ML-HSE06 with spin-orbit coupling where it matters, averaged at 300 K, over all directions gives Li2Te2SeS3 (space group Pmn21) an average hole effective mass (HSE06) of 0.37 m0.